# Neural-network predictions for real and hypothetical materials (not calculations)

Formula & Symmetry & Theory & Remark & Result \\
\hline
Ho4Si3Ge4S6 & P3m1 & ML-r²SCAN+rVV10 & 4f levels left out & estimated energy band gap 0.07 eV \\
K$_{0.5}$Na$_{0.5}$Nb$_{0.75}$Sb$_{0.25}$O$_3$/CaSnO$_3$ heterojunction grown on SrTiO$_3$(001) & - & an ML model of a dielectric-dependent hybrid + SOC & this method failed a lab check & conduction band offset (second layer relative to the first layer) 1.28 eV \\